Neural-network predictions for materials that may not exist:

Al2ScGaN (P4/mmm) | ML-r²SCAN | single-crystal elastic constant C66 84.1 GPa